Formula, Space group, Functional, Ideal PCE at 0.5 μm absorber thickness (direct transitions only) [%]
SrAg2CuF6, P21/c, ML-r2SCAN shifted to the HSE06 gap, 0
Rb2HfTe3O12, "R-3m, #166", ML-r2SCAN shifted to the HSE06 gap, 0
ZnTeO3, Pnma, ML-r2SCAN shifted to the HSE06 gap, 0
MnV3Cl2O4F2, "I4/m, #87", ML-r2SCAN shifted to the HSE06 gap, 13
KNaCeCl6, P-31c, ML-r2SCAN+rVV10 shifted to the HSE06 gap, 2
BaSB12, "Fm-3m, #225", ML-r2SCAN shifted to the HSE06 gap, 3
Zn2NiAl4Ge4S12, "I-42m, #121", ML-r2SCAN+rVV10 shifted to the HSE06 gap, 19
K3TaSe4, "Pnma, #62", ML-r2SCAN+rVV10 shifted to the HSE06 gap, 3
SrCrSe2F, P21/m, ML-r2SCAN shifted to the HSE06 gap, 17
Ba2Ca3Ta10O30, "P1, #1", ML-r2SCAN shifted to the HSE06 gap, 0
NiPa3(PO4)4, "Pm, #6", ML-r2SCAN+U shifted to the HSE06 gap, 13
PbWO4, Pm, ML-r2SCAN+rVV10 shifted to the HSE06 gap, 0
C11H11NO2, "P21, #4", ML-r2SCAN+rVV10 shifted to the HSE06 gap, 0
Cs4BaV2S8, "Ibam, #72", ML-r2SCAN+rVV10 shifted to the HSE06 gap, 11
RbH2I, Pmmn, ML-r2SCAN shifted to the HSE06 gap+SOC, 0
NpHI6, "C2/m, #12", ML-r2SCAN shifted to the HSE06 gap+SOC, 24
Y2MgSe4, R-3m, ML-r2SCAN+rVV10 shifted to the HSE06 gap, 2
ZrTaVO6, P42nm, ML-r2SCAN+U shifted to the HSE06 gap, 2
U3Cr6In4P6O48, "P-1, #2", ML-r2SCAN shifted to the HSE06 gap, 2
InAl(BO3)2, "C2/c, #15", ML-r2SCAN shifted to the HSE06 gap, 0
Ca4ZrN4, "P-1, #2", ML-r2SCAN shifted to the HSE06 gap, 8
BaAgF5, "C2/c, #15", ML-r2SCAN shifted to the HSE06 gap, 12
C22H12N4, "P-1, #2", ML-r2SCAN+rVV10 shifted to the HSE06 gap, 22
RbZnBrCl2, "P21/m, #11", ML-r2SCAN+rVV10 shifted to the HSE06 gap, 0